Properties predicted by machine learning for possibly hypothetical materials (not calculations):

crystal & symmetry & system & functional & remark & result \\
\hline
I4/mmm Ca₂ZnN₂ (001) covered by I4/mcm Ni₂B (101) & - & - & ML-r2SCAN+rVV10 with HSE06 band edges & this method failed a lab check & electron barrier height 0.9 eV \\
R3̄m KErS₂ (101̄4) grown on I4/mmm Bi₂O₂Se (103), lattice match 3 & - & - & ML-r2SCAN+rVV10 with HSE06 band edges & 4f levels left out & Ev(KErS₂) - Ev(Bi₂O₂Se) -0.2 eV \\
amorphous aluminum yttrium oxide (Al₀.₅₉Y₀.₄₁O₁.₅) & - & - & ML-r2SCAN+rVV10 & a learned potential made the glass & mass density ρm 4.1 g cm⁻³ \\
Mg₄Rh₃Zn(112) & I4/mmm & - & ML-RPBE & - & energy of nitrogen adsorption with the revised Perdew–Burke–Ernzerhof (RPBE) functional -0.1 eV \\
Sr₂MgPd₇ & P4̄m2 & - & ML-r2SCAN & - & intraband plasma frequency 3.2 eV \\
RbSbO2 & P-1 & neutral O vacancy, O-rich & ML-r2SCAN+rVV10 & - & formation energy 3.6 eV \\
a-SiO₂/a-HfO₂ interface with Al–Ti oxide interlayer (cation ratio 50:50) & - & - & ML-r2SCAN & a learned potential made the glass; this method failed a lab check; the HfO2 is largely crystalline & threshold voltage shift ΔVth 0.08 V \\
crystalline Hf₃TaC₄ deposited on a-SiO₂ & - & - & ML-r2SCAN & a learned potential made the glass; this method failed a lab check & gate electrode EWF 4.0 eV \\
TiO2-terminated BaTiO₃ (001) covered by Sc (0001) & - & - & ML-r2SCAN+rVV10 & this method failed a lab check & ideal work of separation (W_sep) 3.5 J/m^2 \\
Zn₂VO(PO₄)₂ & I4cm & calculated at 300 K & ML-r2SCAN+U & - & lattice contribution to thermal conductivity in the isotopically pure limit 1.5 W/(m·K) \\
K₂UPuS₄ & P2/m & - & ML-r2SCAN+rVV10 & - & intraband plasma frequency 0.6 eV \\
P3̄m1 Ba₅Ta₄O₁₅ (0001)/P6̄2m CaAgAs (101̄0) & - & - & ML-r2SCAN+rVV10 & this method failed a lab check & separation work 1.0 J/m^2 \\
Ba0.5Sr0.5HfO3/BaZrO3 on NaNbO3(001) & - & - & an ML model of a dielectric-dependent hybrid+SOC & this method failed a lab check & Ec(BaZrO₃) - Ec(Ba₀.₅Sr₀.₅HfO₃) -0.7 eV \\
4H-SiC with an a-Al₀.₉P₀.₁O₁.₆ overlayer & - & - & ML-r2SCAN with hybrid band edges & a learned potential made the glass; this method failed a lab check & electron barrier height 1.3 eV \\
Bi2SiO5 & P21/c & - & ML-r2SCAN & - & αV/3 at 300 K 9 ×10⁻⁶ K⁻¹ \\
Mg2PbAs2 & P63/mmc & Pb and Mg on each other's sites, charge: 0 & ML-r2SCAN+rVV10 & - & formation energy of a pair of neighbouring anti-site defects 1.0 eV \\
ZrAl₃ on AlN (0001) & - & - & ML-r2SCAN & - & interfacial energy per unit area (γ_int) 2.0 J/m^2 \\
Ti₄MnSb₄Rh₃ & I4/mmm & - & ML-r2SCAN & - & bulk modulus B 126 GPa \\
SnB₂O₅ & P2₁/c & - & ML-r2SCAN & - & ion-clamped dielectric constant (r²SCAN) 3.6 \\
BV(AsO₄)₂ & C2/m & - & ML-r2SCAN+U & - & bulk modulus B 78 GPa \\
IrSi on 6H-SiC (0001̄) & - & - & ML-r2SCAN & - & interfacial energy per unit area (γ_int) 1.6 J/m^2 \\
I4₁/amd CaCrO₄ (110) grown on C2/c Y₂SiO₅ (111̄) & - & - & ML-r2SCAN+rVV10 with HSE06 band edges & - & Ev(CaCrO₄) - Ev(Y₂SiO₅) -1.0 eV \\
Td-WTe₂–monolayer α-In₂Se₃ (tetrahedral In down) interface & - & - & ML-r2SCAN+rVV10 & - & work of adhesion W_adh for rigid separation 0.2 J/m^2 \\
amorphous boron barium aluminum phosphorus oxide (Ba/(B+Ba+Al+P) = 0.18, Al/(B+Ba+Al+P) = 0.15, P/(B+Ba+Al+P) = 0.12) & - & - & ML-r2SCAN with HSE06's shift & a learned potential made the glass; this method failed a lab check & predicted optical band gap Eg from the Tauc plot 7.0 eV \\